formula; space group; case; functional; remark; result
ytterbium disilicide (11-20) on aluminum arsenide (110); -; -; ML-r2SCAN+rVV10 with HSE06 band edges; this method failed a lab check; electron barrier 0.9 eV
MgZnSiO4; P4122; interstitial H; an ML model of the study of a defect (r2SCAN, against HSE06's band edges); further charges may be stable; defect's formation energy in mid-gap, under the growth that favours it 1.4 eV
FeCoRuPt3 (11-20) surface; R3m; -; ML-DFT-r2SCAN; -; surface energy 2.1 J/m²
amorphous Sb21Ge16Te49S14; -; -; an ML model of a learned potential; -; density 5.3 g/cm³